Estimates for ideal, clean interfaces

At the surrogate r²SCAN+rVV10 level, P63/mcm Hf5Ge3(10-11) on Fm-3m PaN(111) shows a work of separation (WoS) of 3.07 J m-2. According to surrogate r²SCAN+rVV10, the dysprosium dihydride (111)/KErS2 (10-14) interface (remark: this method failed a lab check: work of separation) has a work of separation (WoS) of 0.95 J m-2. According to surrogate r²SCAN+rVV10, the nickel monosilicide (111)/cubic carbon (100) interface (remark: this method failed a lab check: work of separation) has a work of separation (WoS) of 6.09 J m-2. According to surrogate r²SCAN+rVV10, Fd-3m ZrMo2(110) on P4/nmm WO3(001) (remark: this method failed a lab check: work of separation) has a work of separation (WoS) of 2.52 J m-2.